Within ML-r²SCAN, Al1 Ru1 Sc1 (I4mm) is found to have a formation energy from the elements of -0.7 eV atom⁻¹.
Within ML-HSE, P4 Sr3 W1 (Pbca) is found to have an estimated VBM–CBM gap of 1.5 eV.
Within ML-r²SCAN, Al4 Bi1 F21 Si1 (Pnnm) is found to have a formation energy from the elements of -3.3 eV atom⁻¹.
amorphous As81In19 oxide was studied in ML-r2SCAN with HSE06's shift (remark: a learned potential made the glass; this method failed a lab check), where its estimated Eg (Tauc) equals 3.9 eV.
Within ML-r2SCAN with hybrid band edges, amorphous Al0.9Si0.1O1.55 on monolayer MoTe2 (remark: a learned potential made the glass; this method failed a lab check) is found to have a conduction-edge offset (Al0.9Si0.1O1.55 minus MoTe2) of 1.5 eV.
the (111) Ag4 Al4 Be7 S16 Zn1 surface (P-1) was studied in ML-r²SCAN, where its ionization potential (IP) equals 6.1 eV.
Within ML-r²SCAN, a neutral vacancy on the lanthanum sublattice in Al6 La3 Li1 Pt2 (I4/mmm) (La-rich chemical potentials) is found to have an energy of formation of 3.3 eV.
Mo1 N10 Ta10 (P1) was studied in ML-r²SCAN, where its mean linear CTE at 300 K equals 5 ppm/°C.
Within ML-r²SCAN, As1 Ca3 Pt8 (R3m) is found to have an incompressibility of 153 GPa.
Within ML-r2SCAN+rVV10, monolayer phosphorene on TiSe2 is found to have a work of separation without relaxation of 0.3 J/m2.
Within ML-r²SCAN, the (001) Ga3 Ta5 surface (I4/mcm) is found to have a surface energy σ of 2.4 J/m2.
Within ML-r²SCAN, a neutral vacancy on the nickel sublattice in Ge3 Ni2 (P6_3/mmc) (Ni-rich chemical potentials) is found to have an energy of formation of 1.2 eV.
The (210) surface of Lu2NiO5 (P212121) was studied in ML-r2SCAN+U, where its surface energy σ equals 1.4 J/m2.
the (130) Hg1 La3 N1 surface (Imma) was studied in ML-r²SCAN, where its work function φ equals 2.5 eV.
Within ML-r²SCAN, the (210) C1 Fe1 Y1 surface (P4_2/mmc) is found to have a work function φ of 3.3 eV.
a PtS(112) [P4_2/mmc]/CaCrO4(101) [I4_1/amd] heterostructure was studied in ML-r2SCAN+rVV10 with HSE06 band edges, where its hole barrier from PtS into CaCrO4 equals 2.9 eV.
Within ML-r2SCAN+rVV10, the (001) Mg1 Pt6 Sc1 surface (P4/mmm) is found to have a work function φ of 4.7 eV.
Within ML-r2SCAN+rVV10 with HSE06 band edges, a LiBr(100) [Fm-3m]/ScVO4(101) [I4_1/amd] heterostructure is found to have a hole barrier from LiBr into ScVO4 of 1.3 eV.
a K(110) coating on HfN(001) was studied in ML-r2SCAN+rVV10 (remark: this method failed a lab check), where its interfacial work of separation equals 0.5 J/m2.
P-3m1 Hf2N2S(01-11) on R-3m RbLaO2(10-14) was studied in ML-r2SCAN+rVV10 with HSE06 band edges, where its hole barrier from Hf2N2S into RbLaO2 equals 1.9 eV.
InAs0.125P0.875/Al0.125Ga0.875P on GaAs(001) was studied in ML-HSE06+SOC (remark: this method failed a lab check), where its electron barrier from InAs0.125P0.875 into Al0.125Ga0.875P equals 0.2 eV.
Within ML-r2SCAN+rVV10, Cu4 Ge1 Hg2 Mn1 Se4 Te4 (C2) (temperature: 300 K) is found to have a lattice thermal conductivity without isotope scattering of 1.1 W/m-K.
melt-quenched amorphous 62.6Al2O3–30.9SiO2–6.5SrO (mol%) was studied in ML-r2SCAN with HSE06's shift (remark: a learned potential made the glass; this method failed a lab check), where its estimated Eg (Tauc) equals 5.8 eV.
the AlAs(001)–YB12 interface was studied in ML-r²SCAN, where its energy per unit interface area equals 1.7 J/m2.